Machine-learning estimates, not calculations

[ML-HSE06] wurtzite aluminium nitride in P6_3mc, no. 186, defect pair of a Mn atom occupying an Al lattice site and an interstitial Cr atom (remark: shallow levels aren't counted): E(2+/+) - E_VBM = 1.43 eV